To the reader: each result here is what a machine-learned model estimates the named functional would give, not a calculation or measurement. Some random noise has been added.

For the palladium interstitial paired with the tungsten interstitial (Pd_{i}–W_{i}) in silicon, ML-estimated HSE06 gives the complex binding energy (neutral defects, energy cost of separating the pair) as 0.8 eV.
The ML-estimated HSE06 functional places the binding energy for neutral defects (positive if bound) for Ba on Si's site next to interstitial F in diamond cubic Si (Fd-3m) at 1.4 eV.
The ML-estimated HSE06 value of the interstitial-to-cluster binding energy for an interstitial F atom bound to a vacancy decorated with two Sn on adjacent substitutional sites in diamond cubic Si (Fd-3m) (remark: all defects neutral) is 2.4 eV.
Density functional theory with ML-estimated HSE06 puts the association energy (energy cost of separating the pair) for neutral defects for the Cr–Hf complex (Cr_Ge–Hf_i) in α-Ge at 2.2 eV.
For reference, the ML-estimated HSE06 E$_b$ for neutral defects (isolated defects minus complex) for the Zr$_\text{i}$–Sn$_\text{Si}$ pair in Si is about 0.5 eV.
In ML-estimated HSE06, the complex binding energy for neutral defects (positive if bound) associated with the Fe-Zn pair (Fe_Ge–Zn_Ge) in diamond-cubic germanium is 0.35 eV.
Going by ML-estimated HSE06, the vacancy-dopant cluster binding energy (amount by which the neutral cluster lies below all its isolated neutral parts) for a vacant site bordered by two Te and two Al in substitutional positions in diamond cubic Si (Fd-3m) should be 7.9 eV.
In this work, the incremental binding energy (separate cluster and interstitial minus the combined complex, all neutral) for diamond-cubic Ge (Fd-3m) containing a single Ta interstitial attached to the Zn2V cluster at the ML-estimated HSE06 level is 2.0 eV.
Q: What is the ML-estimated HSE06 association energy for neutral pair from neutral constituents (positive if bound) for the B–Zr complex (B_i–Zr_Ge) in diamond-cubic Ge? A: about 2.24 eV.
Checked the ML-estimated HSE06 total cluster binding energy for a vacancy whose nearest neighbours include two In and one N in silicon (remark: all defects neutral) and got 5.5 eV.
At the ML-estimated HSE06 level, the binding energy (positive if they attract) (between neutral defects) for B at an interstitial site neighboring a Br substitutional (B_i–Br_Si) in silicon is about 3.16 eV.
For a substitutional antimony dopant adjacent to interstitial platinum (Sb_Ge–Pt_i) in germanium, ML-estimated HSE06 gives the association energy for neutral pair from neutral constituents (energy cost of separating the pair) as 0.28 eV.
